ML estimates for real and hypothetical materials.

Calculations on Ba2HfS4 (001) [I4/mmm] contacted by platinum ditelluride (0001) [P-3m1] with ML-r²SCAN+rVV10 with HSE06 band edges (remark: this method failed a lab check) yield a barrier height ΦBn of 0.6 eV.
With ML-r²SCAN+rVV10 with HSE06 band edges, we obtain for P63/mmc MnBi(10-10) on P42/mnm TiO2(110) (remark: this method failed a lab check) a barrier height ΦBn of 0.4 eV.